Properties predicted by machine learning for real and hypothetical materials (not calculations).

Crystal	Functional	n-type SBH [eV]
Cu3Au(111) on ZrSiO4(100) (zircon structure)	ML-r²SCAN+rVV10 with HSE06 band edges	2.11
Pd(001) deposited on La2O3(0001)	ML-r²SCAN+rVV10 with HSE06 band edges	2.79